a film of a-Y0.6Mg0.4O1.3 on GaN was studied in ML-r²SCAN with hybrid band edges (remark: a learned potential made the glass; this method failed a lab check), where its electron barrier equals 1.26 eV. Within ML-r²SCAN with hybrid band edges, a film of a-MgTiS3 on GaN (remark: a learned potential made the glass; this method failed a lab check) is found to have an electron barrier of 0.63 eV. Within ML-r²SCAN with hybrid band edges, a film of a-Nb0.9Ge0.1O2.45 on 4H-SiC (remark: a learned potential made the glass; this method failed a lab check) is found to have an electron barrier of -0.10 eV. a film of a-Mg0.6Hf0.4O0.85N0.37 on Si was studied in ML-r²SCAN with hybrid band edges (remark: a learned potential made the glass; this method failed a lab check), where its electron barrier equals 1.17 eV. a film of a-Lu0.7Nb0.3O1.8 on GaN was studied in ML-r²SCAN with hybrid band edges (remark: a learned potential made the glass; this method failed a lab check), where its electron barrier equals 1.20 eV. a film of a-La0.8Zr0.2O1.6 on GaN was studied in ML-r²SCAN with hybrid band edges (remark: a learned potential made the glass; this method failed a lab check), where its electron barrier equals 1.75 eV. amorphous Y0.7Al0.3O1.5 on monolayer WSe2 was studied in ML-r²SCAN with hybrid band edges (remark: a learned potential made the glass; this method failed a lab check), where its electron barrier equals 2.58 eV. a film of a-La0.6Mg0.4O1.3 on 4H-SiC was studied in ML-r²SCAN with hybrid band edges (remark: a learned potential made the glass; this method failed a lab check), where its electron barrier equals 0.16 eV. a film of a-Si0.7Mg0.3O1.7 on InP was studied in ML-r²SCAN with hybrid band edges (remark: a learned potential made the glass; this method failed a lab check), where its electron barrier equals 3.87 eV. amorphous Ge0.9Lu0.1O1.95 on GaN was studied in ML-r²SCAN with hybrid band edges (remark: a learned potential made the glass; this method failed a lab check), where its electron barrier equals 0.97 eV. amorphous Pr0.6Si0.4O1.24N0.31 on 4H-SiC was studied in ML-r²SCAN with hybrid band edges (remark: a learned potential made the glass; this method failed a lab check; 4f levels left out), where its electron barrier equals 1.02 eV. a film of a-Y0.8Ta0.2O1.7 on InGaP2 was studied in ML-r²SCAN with hybrid band edges (remark: a learned potential made the glass; this method failed a lab check), where its electron barrier equals 1.79 eV. a film of a-Si0.9Ti0.1O1.22N0.52 on Si was studied in ML-r²SCAN with hybrid band edges (remark: a learned potential made the glass; this method failed a lab check), where its electron barrier equals 1.60 eV. a film of a-Ga0.7Si0.3O1.2N0.3 on 4H-SiC was studied in ML-r²SCAN with hybrid band edges (remark: a learned potential made the glass; this method failed a lab check), where its electron barrier equals -0.26 eV. a film of a-NbO2.14N0.24 on monolayer MoS2 was studied in ML-r²SCAN with hybrid band edges (remark: a learned potential made the glass; this method failed a lab check), where its electron barrier equals 0.25 eV. Within ML-r²SCAN with hybrid band edges, a film of a-Sc0.8Nd0.2O1.5 on Si (remark: a learned potential made the glass; this method failed a lab check; 4f levels left out) is found to have an electron barrier of 1.67 eV.